crystal, symmetry, case, method, remark, result
cubic Ge₃N₄ (germanium(IV) nitride), #227, Nᵢ center, ML-r²SCAN with HSE06 band edges, further charges may be stable, (0/−1) CTL above the VBM 2.44 eV
orthorhombic FLaScZn, #62, -, ML-DFT-r2SCAN, -, bulk modulus K 65 GPa
tetragonal CoSn₂(110) on rhombohedral BaTiO₃(11-20), -, -, ML-r²SCAN+rVV10 with HSE06 band edges, this method failed a lab check, φBn 0.27 eV
(113) tetragonal LiO₂Zr surface, #115, -, ML-DFT-r2SCAN, -, specific surface energy 1.12 J/m²
hexagonal Hf₁₁La₂Mo₃N₁₅, #174, -, ML-OFR2, -, ΔEf -1.65 eV per atom
orthorhombic N₃SO₂F (fluorosulfonyl azide), #19, -, ML-DFT-HSE06, -, estimated band gap Eg 5.96 eV
Pt₃Ca–a-SiO₂ interface, -, -, ML-DFT-r2SCAN, a learned potential made the glass, work per unit area to separate the interface without relaxation 1.25 J/m²
CaMgH12N4Cl4, C2/m, -, ML-r²SCAN+rVV10, -, bulk modulus K 22.1 GPa